formula	symmetry	system	theory	remark	result
MgSn2Bi	P21/m	-	ML-r2SCAN+rVV10	-	estimated band gap 0.00 eV
tetragonal As₂Be₄Te	I-4m2, tetragonal	-	ML-DFT-r2SCAN	-	directionally averaged lattice thermal conductivity κl at room temperature for a monoisotopic composition (Peierls–Boltzmann equation, r2SCAN) 18.9 W/m·K
tetragonal AsAuPb₁₀Sc₁₂	P4/mmm, tetragonal	-	ML-DFT-r2SCAN	-	estimated band gap 0.00 eV
In0.8125Ga0.1875As/In0.1875Al0.8125As0.3125Sb0.6875 on GaSb(001)	-	-	ML-HSE06 + SOC	this method failed a lab check	Ev(In₀.₈₁₂₅Ga₀.₁₈₇₅As) - Ev(In₀.₁₈₇₅Al₀.₈₁₂₅As₀.₃₁₂₅Sb₀.₆₈₇₅) -0.06 eV
Si(110) covered by Ti₃Sb, with interfacial Hf	-	-	ML-r2SCAN with HSE06 band edges	this method failed a lab check	Schottky barrier Φn 0.26 eV
monolayer HfSe2 on Pd(111)	-	-	ML-r2SCAN+rVV10	-	work of separation without relaxation 1.23 J/m²
orthorhombic La₄PdRh₃	Pmm2, orthorhombic	(001) surface	an ML model of the study of adsorption in HSE06+D4 (starting from r2SCAN's structures)	-	HSE06-D4 adsorption energy of CO -2.20 eV
CuGaS₂(110) grown on PbS(100), lattice match 2	-	-	ML-r2SCAN+rVV10	this method failed a lab check	W_sep 0.49 J/m²
hexagonal C₆Cu	P6₃/mmc, hexagonal	-	ML-DFT-r2SCAN	-	bulk resistivity at room temperature 6.3 μΩ cm
orthorhombic GeO₈Ti₃	C222, orthorhombic	H in an interstitial position (Hᵢ)	ML-DFT-HSE06	further charges may be stable	ε(0/+1) − Ev 3.77 eV
monoclinic CrGa₄O₁₂RuTa₂	P2₁/c, monoclinic	-	ML-DFT-r2SCAN	-	rigidity modulus 95 GPa
tetragonal BaGa₂GeP₄	I-4, tetragonal	(102) surface	ML-DFT-r2SCAN	-	E_surf 0.57 J/m²
non-crystalline Sn₀.₃₈In₀.₂₆Al₀.₁₉Hf₀.₁₇O₁.₇₇₅	-	-	ML-DFT-r2SCAN	a learned potential made the glass	total dielectric constant (electronic + ionic) 14.8
non-crystalline As₀.₀₃Sb₀.₂₁Te₀.₅₆S₀.₂	-	-	an ML model of a learned potential	-	density 5.40 g/cc
a-SiO₂/(Sr,Ga)Ox/a-HfO₂ (Sr:Ga = 75:25 in the interlayer)	-	-	ML-DFT-r2SCAN	a learned potential made the glass; this method failed a lab check; the HfO2 is largely crystalline	threshold voltage shift ΔVth -0.889 V
non-crystalline Ge₀.₀₈Si₀.₀₇As₀.₃₉S₀.₄₆	-	-	ML-DFT-HSE06	a learned potential made the glass	estimated bandgap without tail states 2.42 eV
trigonal AgCoSbZn₂	P3m1, trigonal	-	ML-r2SCAN+rVV10	-	rigidity modulus 30.7 GPa
orthorhombic LiPtSc	Imm2, orthorhombic	(100) surface	ML-DFT-PBEsol	-	electron work function 3.29 eV
1L-GeS contacted by PtTe₂	-	-	ML-r2SCAN+rVV10 with HSE06 band edges	this method failed a lab check	Schottky barrier Φn 1.18 eV
tetragonal O₇Sc₂SrY₂	P4₂/mnm, tetragonal	-	ML-DFT-HSE06	-	ion-clamped dielectric constant 3.86
orthorhombic PTe₃Y₄	Cmmm, orthorhombic	(111) surface	ML-r2SCAN+rVV10	-	electron work function 3.11 eV
P42/mnm MgF2(100) on I41/a SrAu2O4(112)	-	-	ML-r2SCAN+rVV10 with HSE06 band edges	-	Ev(MgF₂) - Ev(SrAu₂O₄) -3.61 eV
La8InAl7O24	Pm-3m	(210) surface	ML-DFT-r2SCAN	-	IP 5.70 eV
1L-WS₂ contacted by VN(100)	-	-	ML-r2SCAN+rVV10	-	work of separation without relaxation 0.57 J/m²